Learned estimates of DFT results for known or invented materials (not simulated directly).

A neutral Se vacancy in EuThSe2 [No. 166] (under selenium-rich conditions) was studied in ML-DFT (r2SCAN), where its formation energy equals 4.9 eV. A neutral Ta vacancy in La3TaO7 [No. 2] (under tantalum-rich conditions) was studied in ML-DFT (r2SCAN), where its formation energy equals 16.0 eV. A neutral Sc vacancy in Sc5Pd4Bi [P4/mmm] (Sc-rich) was studied in ML-DFT (r2SCAN), where its formation energy equals 1.5 eV. A neutral Y vacancy in Y5P3 [No. 140] (under yttrium-rich conditions) was studied in ML-DFT (r2SCAN), where its formation energy equals 1.2 eV. Within ML-DFT (r2SCAN), a neutral Mn vacancy in Mn7Fe14Ir18Rh9 [No. 160] (under manganese-rich conditions) is found to have a formation energy of 2.0 eV. Within ML-DFT (r2SCAN), a neutral O vacancy in Li4ZnO3 [No. 166] (under oxygen-rich conditions) is found to have a formation energy of 5.5 eV. Within ML-DFT (r2SCAN), a neutral vanadium vacancy in Heusler Fe2VAl (under vanadium-rich conditions) is found to have a formation energy of 3.9 eV. Within ML-hybrid DFT (HSE06), a neutral O vacancy in CsEuO2 [No. 194] (under oxygen-rich conditions) is found to have a formation energy of 4.5 eV. A neutral Ag vacancy in KNa2CoAg2As2 [No. 12] (under silver-rich conditions) was studied in ML-DFT (r2SCAN), where its formation energy equals 0.5 eV. Within ML-r2SCAN+rVV10, a neutral O vacancy in Y2Sn2O5S2 [I4/mmm] (O-rich) is found to have a formation energy of 4.3 eV. A neutral La vacancy in LaFeO3 [No. 99] (under lanthanum-rich conditions) was studied in ML-r2SCAN+U, where its formation energy equals 11.7 eV. A neutral Ho vacancy in HoTm2Ir3Se3 [No. 53] (under holmium-rich conditions) was studied in ML-DFT (r2SCAN), where its formation energy equals 4.9 eV. Within ML-DFT (r2SCAN), a neutral Mo vacancy in SrPaMoO6 [No. 163] (under molybdenum-rich conditions) is found to have a formation energy of 5.3 eV. Within ML-DFT (r2SCAN), a neutral N vacancy in Ge16S7N16O [No. 36] (under nitrogen-rich conditions) is found to have a formation energy of 1.9 eV. Within ML-r2SCAN+U, a neutral Mn vacancy in Ac2MgMnO6 [No. 148] (under manganese-rich conditions) is found to have a formation energy of 11.2 eV. Within ML-r2SCAN+rVV10, a neutral Rb vacancy in Rb2Zn5As4 [Cmcm] (Rb-rich) is found to have a formation energy of 1.6 eV.